Estimated by a model fitted to DFT

{"formula": "4H-SiC", "case": "beryllium on the carbon site neighboring gallium on the silicon site", "xc": "ML-HSE06", "binding energy for (Be_C-Ga_Si)[+1] from Be_C[+1] + Ga_Si[0] (energy cost of separating the pair) [eV]": 1.45}